formula; symmetry; theory; remark; predicted band gap [eV]
monoclinic Cd2Ga2O5; No. 9; ML-HSE06; -; 2.29
trigonal YTmMg2Te2Ru2; No. 156; ML-HSE06; 4f levels left out; 0.15
tetragonal Cd4TeO2S; No. 121; ML-HSE06+D3; -; 0.76
tetragonal AgCa2SbSe4; No. 121; ML-HSE06; -; 1.44
Na3LuSb2; P-3m1; ML-HSE06; -; 0.58
rhombohedral Y2SeCl2; No. 166; ML-HSE06; -; 0.00
tetragonal Ag3Te11Pd5; No. 81; ML-HSE06; -; 0.00
monoclinic GaAl2S3; No. 12; ML-HSE06; -; 2.69
TeSiO5; Pnma; ML-HSE06; -; 3.94
monoclinic Ca2C2F; No. 15; ML-HSE06; -; 0.15
C5H6Br2S5; P-1; ML-HSE06; -; 2.51
KNa3F6; Cmmm; ML-HSE06; -; 3.47
orthorhombic CaY2HfSe6; No. 31; ML-HSE06; -; 1.76
LiInSeS; I212121; ML-evGW0; -; 3.59
monoclinic NaV3Fe3S6O6; No. 6; ML-HSE06; -; 0.31
monoclinic Ac6CO2V2; No. 12; ML-HSE06; -; 0.00